Estimated by a model fitted to DFT

Crystal; Functional; Remark; Work of separation W_sep [J/m2]
P4/mbm Nb3B2(100) on I4/m Ti4O5(100); estimated r2SCAN+rVV10; -; 3.12
tetragonal Zr3Ge(100) with a cubic Sr3SnO(100) overlayer; estimated r2SCAN+rVV10; -; 1.77
cubic C(100) with a tetragonal BaCu2O2(001) overlayer; estimated r2SCAN+rVV10; -; 2.27
monoclinic Y2Si2O7(110) with an orthorhombic ZrPtGe(001) overlayer; estimated r2SCAN+rVV10; this method failed a lab check: work of separation; 1.23
cubic LaSn3(100) with a cubic ZrRu(110) overlayer; estimated r2SCAN+rVV10; -; 2.9
face-centered cubic Au(111) with a CuAu-I-type MnPt(001) overlayer; estimated r2SCAN+rVV10; -; 3.35
I-42m Ag2ZnSnS4(001) on Fdd2 Sr3As4(010); estimated r2SCAN+rVV10; -; 0.84
α-Ti2Se(100) with a CsCl-type YAg(100) overlayer; estimated r2SCAN+rVV10; -; 2.78